Learned estimates of DFT results (not calculations)

Calculations on Eu on the Pt site (EuPt) in PtGeO$_4$ [No. 65] (in the growth that favours it most) with ML-r2SCAN with HSE06 band edges (remark: further charges may be stable) yield a defect formation energy of the 0 charge state for E$_F$ at the valence band edge of 3.06 eV.
Calculations on antisite Cu on the Ga sublattice (CuGa) in Cu$_2$GaBSe$_4$ [No. 82] (in the growth that favours it most) with ML-r2SCAN with HSE06 band edges (remark: further charges may be stable) yield a defect formation energy of the 0 charge state for E$_F$ at the valence band edge of 0.48 eV.
With ML-r2SCAN with HSE06 band edges, we obtain for As on the S site (AsS) in RhSbS$_3$ [No. 62] (in the growth that favours it most) (remark: further charges may be stable) a defect formation energy of the 0 charge state for E$_F$ at the valence band edge of 1.25 eV.
With ML-r2SCAN with HSE06 band edges, we obtain for an O interstitial ($\mathrm{O_{i}}$) in cuspidine (Ca$_4$Si$_2$O$_7$F$_2$) (in the growth that favours it most) (remark: further charges may be stable) a defect formation energy of the 0 charge state for E$_F$ at the valence band edge of 2.22 eV.
With ML-r2SCAN with HSE06 band edges, we obtain for a P interstitial ($\mathrm{P_{i}}$) in Ga$_2$AsP [No. 115] (in the growth that favours it most) (remark: further charges may be stable) a defect formation energy of the 0 charge state for E$_F$ at the valence band edge of 3.50 eV.
With ML-r2SCAN+rVV10 with HSE06 band edges, we obtain for a missing Se atom (VSe) in Ac$_2$Cd$_2$Cu$_2$HgSe$_7$ [No. 44] (in the growth that favours it most) (remark: further charges may be stable) a defect formation energy of the 0 charge state for E$_F$ at the valence band edge of 1.54 eV.
With ML-r2SCAN with HSE06 band edges, we obtain for a N interstitial ($\mathrm{N_{i}}$) in SrBeSi$_2$N$_4$ [No. 5] (in the growth that favours it most) (remark: further charges may be stable) a defect formation energy of the 0 charge state for E$_F$ at the valence band edge of 4.56 eV.
Calculations on antisite Ga on the Fe sublattice (GaFe) in Ga$_3$FeN$_4$ [No. 8] (in the growth that favours it most) with ML-r2SCAN with HSE06 band edges (remark: further charges may be stable) yield a defect formation energy of the 0 charge state for E$_F$ at the valence band edge of 0.05 eV.
Calculations on an O interstitial ($\mathrm{O_{i}}$) in Y$_2$O$_3$ [No. 164] (in the growth that favours it most) with ML-r2SCAN with HSE06 band edges (remark: further charges may be stable) yield a defect formation energy of the 0 charge state for E$_F$ at the valence band edge of 2.14 eV.
With ML-r2SCAN with HSE06 band edges, we obtain for F on the O site (FO) in CaGe$_4$O$_9$ [No. 5] (in the growth that favours it most) (remark: further charges may be stable) a defect formation energy of the 0 charge state for E$_F$ at the valence band edge of 1.75 eV.
Calculations on F on the O site (FO) in ThZrO$_4$ [No. 119] (in the growth that favours it most) with ML-r2SCAN with HSE06 band edges (remark: further charges may be stable) yield a defect formation energy of the 0 charge state for E$_F$ at the valence band edge of 0.83 eV.
Calculations on interstitial Te in Li2Gd2InBiTe5 [R-3m] (in the growth that favours it most) with ML-r2SCAN+rVV10 with HSE06 band edges (remark: further charges may be stable) yield a defect formation energy of the 0 charge state for E$_F$ at the valence band edge of 1.90 eV.
Calculations on F on the O site (FO) in Li$_4$UO$_5$ [No. 87] (in the growth that favours it most) with ML-r2SCAN with HSE06 band edges (remark: further charges may be stable) yield a defect formation energy of the 0 charge state for E$_F$ at the valence band edge of 0.56 eV.
With ML-r2SCAN+rVV10 with HSE06 band edges, we obtain for a Te interstitial ($\mathrm{Te_{i}}$) in AgGaTe$_2$ [No. 122] (in the growth that favours it most) (remark: further charges may be stable) a defect formation energy of the 0 charge state for E$_F$ at the valence band edge of 1.92 eV.
With ML-r2SCAN with HSE06 band edges, we obtain for Si on the vanadium site ($\mathrm{Si_{V}}$) in CuMgVO$_4$ [No. 63] (in the growth that favours it most) (remark: further charges may be stable) a defect formation energy of the 0 charge state for E$_F$ at the valence band edge of 0.84 eV.
Calculations on Na on the Mg site (NaMg) in kesterite-type Cu$_2$MgSnS$_4$ (in the growth that favours it most) with ML-r2SCAN with HSE06 band edges (remark: further charges may be stable) yield a defect formation energy of the 0 charge state for E$_F$ at the valence band edge of 1.25 eV.